Estimates from a network trained on simulations for possibly hypothetical materials (not simulated directly):

Y7HfSi8O28 (P1) / ML-r²SCAN / ratio of bulk to shear moduli (K/G): 2.22
Ag2GeSe2S (Cmc2_1, orthorhombic) / ML-r2SCAN+rVV10 / ratio of bulk to shear moduli (K/G): 4.11
indium platinum oxide (In5Pt2O12) (C2/m, monoclinic) / ML-r²SCAN / ratio of bulk to shear moduli (K/G): 2.82
Ti7V4Sn2Pt2C9 (Cmc2_1, orthorhombic) / ML-r²SCAN / ratio of bulk to shear moduli (K/G): 1.74